Machine-learning estimates, not calculations

When Al3Sc(111)/NbO(110) (niobium monoxide type) is calculated with ML-r²SCAN+rVV10 (remark: this method has passed no lab check, and failed one on pairs that react), the work of separation is 2.81 J/m².
When Pnma Ru4Si3(001) on I41md NbAs(103) is calculated with ML-r²SCAN+rVV10, the work of separation is 2.66 J/m².
When orthorhombic Sr2Sn(100)/orthorhombic SrCO3(101) is calculated with ML-r²SCAN+rVV10, the work of separation is 1.13 J/m².
When Pm-3m HfRu(110) on Fd-3m HfW2(110) is calculated with ML-r²SCAN+rVV10, the work of separation is 4.84 J/m².
We ran ML-r²SCAN+rVV10 on I4/mmm Na4OI2(001) on Fm-3m SrTe(100) and found that its work of separation is 0.51 J/m².
We ran ML-r²SCAN+rVV10 on fcc Pb(100)/trirutile MgSb2O6(001) (remark: this method failed a lab check: work of separation) and found that its work of separation is 1.55 J/m².
When bcc Cs(111)/SiC(110) (F-43m) is calculated with ML-r²SCAN+rVV10 (remark: this method failed a lab check: work of separation), the work of separation is 0.86 J/m².
We ran ML-r²SCAN+rVV10 on cubic Ba3SnO(110)/antifluorite Rh2P(110) and found that its work of separation is 1.57 J/m².
We ran ML-r²SCAN+rVV10 on rhombohedral NaInSe2(10-14)/orthorhombic SrHfO3(101) and found that its work of separation is 1.02 J/m².
We ran ML-r²SCAN+rVV10 on CuZn(110)/MoN(10−11) (δ-MoN type) (remark: this method has passed no lab check, and failed one on pairs that react) and found that its work of separation is 2.91 J/m².
We ran ML-r²SCAN+rVV10 on hexagonal Mg(0001)/hexagonal ZnO(10-10) (remark: this method failed a lab check: work of separation) and found that its work of separation is 1.82 J/m².
When anti-Ruddlesden–Popper Ca4Bi2O(001)/orthorhombic Ag2SiO3(001) is calculated with ML-r²SCAN+rVV10, the work of separation is 1.76 J/m².